Surrogate-model predictions

{"formula": "ZnRh2O4 (100) with an InAs (100) overlayer", "xc": "estimated r2SCAN+rVV10", "work of separation W_sep [J m⁻²]": 2.47}
{"formula": "SrTiO3 (100) with a Cu2CdGeTe4 (001) overlayer", "xc": "estimated r2SCAN+rVV10", "work of separation W_sep [J m⁻²]": 0.63}
{"formula": "Sr (111) bonded to LiF (110)", "xc": "estimated r2SCAN+rVV10", "remark": "this method failed a lab check: a work of adhesion's change between two substrates", "work of separation W_sep [J m⁻²]": 0.52}
{"formula": "Ta (110) bonded to Sc2Si2O7 (110)", "xc": "estimated r2SCAN+rVV10", "remark": "this method failed a lab check: a work of adhesion's change between two substrates", "work of separation W_sep [J m⁻²]": 1.58}
{"formula": "Ru (10-10) with an YGa2 (0001) overlayer", "xc": "estimated r2SCAN+rVV10", "work of separation W_sep [J m⁻²]": 3.71}
{"formula": "MgO (100) with a WC (10-10) overlayer", "xc": "estimated r2SCAN+rVV10", "remark": "this method failed a lab check: work of separation", "work of separation W_sep [J m⁻²]": 1.17}
{"formula": "TaB2 (0001) with a LaMg (110) overlayer", "xc": "estimated r2SCAN+rVV10", "work of separation W_sep [J m⁻²]": 3.58}
{"formula": "CuAl (11-2) with a CoGe (100) overlayer", "xc": "estimated r2SCAN+rVV10", "work of separation W_sep [J m⁻²]": 3.15}